Estimates for ideal, clean interfaces

ML-estimated r²SCAN+rVV10 run on film of orthorhombic FeSe2(010) on cubic C(100) finished: work of separation W_sep = 1.82 J/m²
ML-estimated r²SCAN+rVV10 run on film of D019 Ti3Al(10-10) on rhombohedral PdCoO2(01-15) finished: work of separation W_sep = 5.23 J/m²
ML-estimated r²SCAN+rVV10 run on Sr(001) on LaScO3(001) (remark: this method failed a lab check: a work of adhesion's change between two substrates) finished: work of separation W_sep = 0.8 J/m²
ML-estimated r²SCAN+rVV10 run on film of C49 ZrSi2(010) on orthorhombic PtGe(011) finished: work of separation W_sep = 2.78 J/m²
ML-estimated r²SCAN+rVV10 run on film of cubic CoSi2(111) on orthorhombic Ni2Si(001) finished: work of separation W_sep = 3.18 J/m²
ML-estimated r²SCAN+rVV10 run on film of monoclinic ZrSe3(001) on monoclinic SrNb2O6(010) finished: work of separation W_sep = 0.34 J/m²
ML-estimated r²SCAN+rVV10 run on P6322 Ni3N(0001) on R-3 ScCl3(0001) (remark: this method failed a lab check: work of separation) finished: work of separation W_sep = 0.45 J/m²
ML-estimated r²SCAN+rVV10 run on film of face-centered cubic Pt(111) on orthorhombic TcP3(100) (remark: this method failed a lab check: work of separation) finished: work of separation W_sep = 3.24 J/m²
ML-estimated r²SCAN+rVV10 run on film of cubic BaNbO3(100) on trigonal Ni2In3(01-11) finished: work of separation W_sep = 1.29 J/m²
ML-estimated r²SCAN+rVV10 run on film of cubic BaO(100) on thortveitite-type In2Si2O7(110) finished: work of separation W_sep = 1.16 J/m²
ML-estimated r²SCAN+rVV10 run on film of perovskite KTaO3(110) on orthorhombic antiperovskite Ca3AsN(100) finished: work of separation W_sep = 1.14 J/m²
ML-estimated r²SCAN+rVV10 run on film of tetragonal CoGa3(111) on hexagonal Sr(0001) finished: work of separation W_sep = 1.98 J/m²
ML-estimated r²SCAN+rVV10 run on film of tetragonal Zr3Si(110) on tetragonal NbAs(103) finished: work of separation W_sep = 3.41 J/m²
ML-estimated r²SCAN+rVV10 run on film of face-centered cubic Pd(110) on hexagonal Zr5Ge3(10-10) finished: work of separation W_sep = 4.86 J/m²
ML-estimated r²SCAN+rVV10 run on Ir(001) on ZnF2(100) (remark: this method has passed no lab check, and failed one on pairs that react) finished: work of separation W_sep = 0.86 J/m²
ML-estimated r²SCAN+rVV10 run on P-3m1 PtSe2(0001) on Pm-3m Ti3AlN(111) finished: work of separation W_sep = 2.06 J/m²
ML-estimated r²SCAN+rVV10 run on film of cubic MgPd(110) on orthorhombic CuTe(001) finished: work of separation W_sep = 0.98 J/m²
ML-estimated r²SCAN+rVV10 run on film of hexagonal GaN(10-10) on orthorhombic Al4CO4(110) finished: work of separation W_sep = 1.49 J/m²
ML-estimated r²SCAN+rVV10 run on La(001) on V2C(110) (ζ-Fe2N structure) (remark: this method has passed no lab check, and failed one on pairs that react) finished: work of separation W_sep = 3.04 J/m²
ML-estimated r²SCAN+rVV10 run on I4/mmm In(101) on P6/mmm NbB2(0001) finished: work of separation W_sep = 3.35 J/m²
ML-estimated r²SCAN+rVV10 run on film of body-centered cubic Mo(111) on hexagonal Hf(0001) finished: work of separation W_sep = 4.39 J/m²
ML-estimated r²SCAN+rVV10 run on film of face-centered cubic Ag(110) on orthorhombic SrSi6N8(010) (remark: this method failed a lab check: work of separation) finished: work of separation W_sep = 1.22 J/m²
ML-estimated r²SCAN+rVV10 run on film of orthorhombic Ru2Si(010) on rhombohedral MnTiO3(10-14) (remark: this method failed a lab check: work of separation) finished: work of separation W_sep = 1.61 J/m²
ML-estimated r²SCAN+rVV10 run on Cmcm TiSi2(001) on I4/mmm In(110) finished: work of separation W_sep = 1.4 J/m²